ML estimates for possibly hypothetical materials (not calculations):

Al1 Ba3 Li1 Sb2 Se2 (P2/m, no. 10) by ML-r2SCAN+rVV10 → average LTC at room temperature excluding isotope scattering, from r2SCAN Boltzmann transport calculations 2.29 W/(m·K)
Ag1 Al1 Au2 (P4/mmm, no. 123) by ML-DFT (r2SCAN) → Drude plasma frequency 7.98 eV
bilayer SiP by ML-r2SCAN+rVV10 (remark: this method failed a lab check) → interfacial work of separation 0.255 J m⁻²
bilayer MnBr2 by ML-r2SCAN+rVV10 (remark: this method failed a lab check) → interfacial work of separation 0.195 J m⁻²
fcc Sc, isolated P impurity by ML-DFT (r2SCAN) → impurity solution energy relative to its pure element -2.43 eV
Ca1 Co1 F6 Mn1 (P4_2nm, no. 102) by ML-r2SCAN+U and HSE06 → optical dielectric constant 2.18
Mn3 O7 Sn1 (R-3, no. 148) by ML-hybrid DFT (HSE06) → optical dielectric constant 5.73
Ba3 Ge4 Mn2 O14 (C2, no. 5) by ML-r2SCAN+U → E_f -2.36 eV/atom
crystalline HfPtC2 on amorphous ZrO2 with 4.5 O/nm² between them by ML-DFT (r2SCAN) (remark: a learned potential made the glass; this method failed a lab check) → effective gate work function φm,eff 3.85 eV
KAgVWO6 (P4/nmm) by ML-hybrid DFT (HSE06) → estimated energy gap 2.02 eV
O-terminated diamond (111) contacted by YCu5 by ML-r2SCAN with HSE06 band edges (remark: this method failed a lab check) → n-type barrier height 4.54 eV
R-3m KLuS2(0001) on C2/c LaNbO4(110) by ML-r2SCAN+rVV10 with HSE06 band edges → Ev(KLuS2) - Ev(LaNbO4) 1.98 eV
TlSbSe2 (P21/c) by ML-r2SCAN+rVV10 → electron effective mass m* 0.34 m₀
amorphous La38B31Ga18Mo13 by ML-DFT (r2SCAN) (remark: a learned potential made the glass) → formation energy E_f -0.22 eV/atom
AlGaSb (93.75% Al)/GaSb, coherently strained to (001)-oriented InP by ML-HSE06+SOC (remark: this method failed a lab check) → Ev(Al0.9375Ga0.0625Sb) - Ev(GaSb) -0.43 eV
interface between Pt (111) and Y2SiO5 (−111) by ML-r2SCAN+rVV10 with HSE06 band edges → n-type barrier height 3.90 eV
Ga16Ge25Se59 glass by ML-r2SCAN+D3 (remark: a learned potential made the glass) → energy of formation -0.34 eV/atom
In0.5Ga0.5As0.9375P0.0625/In0.375Al0.625As0.75P0.25 on InP(001) by ML-HSE06+SOC (remark: this method failed a lab check) → Ev(In0.5Ga0.5As0.9375P0.0625) - Ev(In0.375Al0.625As0.75P0.25) 0.31 eV
C13H7ClF3NO2Te (P-1, no. 2) by ML-r2SCAN+rVV10 → electron effective mass m* 5.5 m₀
Pt2CuAl (I4/mmm), (101) surface by ML-DFT (r2SCAN) → work function φ 4.70 eV
Ga2Si2O7 (Fdd2) by ML-DFT (r2SCAN) → electron effective mass m* 0.41 m₀
Si/a-Nb0.9Hf0.1O2.1N0.23 interface by ML-r2SCAN with hybrid band edges (remark: a learned potential made the glass; this method failed a lab check) → Ec(Nb0.9Hf0.1O2.1N0.23) - Ec(Si) 0.07 eV
cubic GaAs (110) covered by M-LiTa3O8 (110) by ML-r2SCAN+rVV10 with HSE06 band edges → Ev(LiTa3O8) - Ev(GaAs) -4.12 eV
Pr1 Pt1 Zn5 Zr4 (Pmm2, no. 25) by ML-r2SCAN, from the Fermi surface → direction-averaged plasma frequency 2.67 eV
As1 B1 O3 Sr3 (P6_3/mmc, no. 194), v(O) center by ML-r2SCAN with HSE06 band edges (remark: further charges may be stable) → trap level Et − Ev (+/0) 1.02 eV
Cs1 Sn9 Te18 (Pnma, no. 62) by ML-r2SCAN+rVV10 → estimated energy gap 0.00 eV
ScBi in contact with a-SiO2 by ML-DFT (r2SCAN) (remark: a learned potential made the glass) → work per unit area to separate the interface without relaxation 0.79 J m⁻²
(TiO2)0.56(Sc2O3)0.19(SiO2)0.25 glass by ML-r2SCAN+rVV10 (remark: a learned potential made the glass) → Young's modulus E 110 GPa
interface between CuZn (110) and Sn-terminated Zr2SnC (0001) by ML-r2SCAN+rVV10 (remark: this method failed a lab check) → ideal work of separation (W_sep) 2.20 J m⁻²
bcc Cr (100) on a cubic Ir (110) substrate by ML-r2SCAN+rVV10 (remark: this method failed a lab check) → separation work 5.05 J m⁻²
Pm-3m SrTiO3(110) on F-43m NiMnSb(111), fit 2 by ML-r2SCAN+rVV10 (remark: this method failed a lab check) → separation work 1.53 J m⁻²
InBi on GaN(0001) by ML-r2SCAN with HSE06 band edges (remark: this method failed a lab check) → n-type barrier height 0.74 eV